These calculated values have been blurred a little, so none is exact.

With the approximate HSE06 functional, the binding energy (positive if they attract) (between neutral defects) for an As vacancy defect complexed with Si at the In position (VAs–SiIn) in CuAu-I ordered InGaAs₂ (#115, alloy with ordered site occupancy) (remark: the host may rearrange around Si_In–v_As(0)) works out to about -0.07 eV.
We report the approximate HSE06 binding energy (positive if they attract) (between neutral defects) for an interstitial H atom complexed with substitutional Mg (Hᵢ–Mg_{C}) in cubic diamond (carbon) as about 3.5 eV.
Turning to Mg at the Ga position complexed with Al at the Ga position (MgGa–AlGa) in beta-gallium(III) oxide (#12), the approximate HSE06 binding energy (positive if they attract) (between neutral defects) amounts to about -0.01 eV.
System: an interstitial H atom complexed with an O vacancy defect (Hᵢ–v_{O}) in anatase titanium dioxide (#141) (remark: the atom fills the vacancy); functional: approximate HSE06; binding energy (positive if they attract) (between neutral defects): 0.84 eV.
With the approximate HSE06 functional, the binding energy (positive if they attract) (between neutral defects) for Nb at the Ti position complexed with F at the O position (NbTi–FO) in rutile titanium dioxide (remark: sensitive to the host's soft mode) works out to about 0.23 eV.
The predicted binding energy (positive if they attract) (between neutral defects) for Au on Si's site next to interstitial F in diamond cubic Si (Fd-3m), using approximate HSE06, is 1.58 eV.
If approximate HSE06 is used for Zr at the La position complexed with F at the O position (ZrLa–FO) in A-lanthana (remark: a level of F_O(0) may be missing; a level of Zr_La(0) may be missing), the resulting binding energy (positive if they attract) (between neutral defects) is 0.38 eV.
